Approximate values: calculated results with some random noise added.

Result for the Mg_Hf–F_i center in monoclinic hafnia (remark: Mg_Hf–F_i can rearrange into a lower defect), approximate HSE06 level, metastable (2-/3-) thermodynamic transition level below the conduction band edge: 3.46 eV.
For the Ga_Al–Ga_Al center in sapphire (aluminum oxide) (remark: some electrons of Ga_Al–Ga_Al(-2) may be the host's own), approximate HSE06 gives the metastable (1-/2-) thermodynamic transition level below the conduction band edge as 0.54 eV.
For the N_O–Ta_Hf center in hafnia (No. 29) (remark: some electrons of N_O–Ta_Hf(-8) may be the host's own; N_O–Ta_Hf(-8) may not be converged), the metastable (7-/8-) thermodynamic transition level below the conduction band edge at the approximate HSE06 level of theory is 0.12 eV.
The approximate HSE06 result for the metastable (1+/0) thermodynamic transition level below the conduction band edge of the Al_C–C_i center in cubic diamond (carbon) is 4.0 eV.
